Compound	Space group	System	Functional	Remark	Result
La2Ag2Al	C2/m, no. 12	-	ML-r2SCAN meta-GGA	-	plasma frequency 2.47 eV
a-Nb0.53Hf0.42Zr0.05O2.265	-	-	ML-r2SCAN+rVV10	a learned potential made the glass	formation energy -3.23 eV/atom
WNi3	Pmmn, no. 59	(101) facet	ML-r2SCAN meta-GGA	-	work function 4.99 eV
SmAlO3	R3c, no. 161	-	ML-r2SCAN meta-GGA	-	static dielectric constant 24.3
Co	Fd-3m, no. 227	Ag at infinite dilution	ML-r2SCAN meta-GGA	-	heat of solution from its element 1.80 eV
Ti	P6_3/mmc, no. 194	Bi at infinite dilution	ML-r2SCAN meta-GGA	-	heat of solution from its element -0.36 eV
Rb2TiAl2P4	P4_2/mcm, no. 132	(001) facet, from the bulk band edges	ML-HSE06 hybrid DFT	-	ionization energy 1.81 eV
C2Pb6KN4O4P	Fdd2	-	ML-HSE06 hybrid DFT	-	estimated band gap 2.25 eV
AuIn2 on InAlAs2(001)	-	-	ML-r2SCAN with HSE06 band edges	this method failed a lab check	electron barrier 0.71 eV
KNb3O8	Pnma, no. 62	(100) facet	an ML model of the study of adsorption in HSE06 (starting from r2SCAN+rVV10's structures)	-	adsorption energy of O by HSE06 3.80 eV
LaZrNb2Al4	I4/mmm, no. 139	-	ML-r2SCAN meta-GGA	-	bulk modulus 102 GPa
Ca3TiNb3Rh8	R-3m, no. 166	-	ML-r2SCAN meta-GGA	-	formation energy -0.54 eV/atom
Y3RhC4	C2/m, no. 12	Y_C–C_Y double antisite, charge: 0	ML-r2SCAN meta-GGA	-	energy to exchange two nearby atoms 6.32 eV
Nb2MnRh3	Cmmm, no. 65	-	ML-r2SCAN meta-GGA	-	plasma frequency 4.25 eV
Mn4PdAu	P4_2/mmc, no. 131	(201) facet	ML-r2SCAN meta-GGA	-	work function 4.22 eV